Surrogate-model predictions

* SnO2(100) [P4_2/mnm]/KCl(100) [Fm-3m]: surrogate r2SCAN+rVV10 work of separation per unit area 0.31 J/m²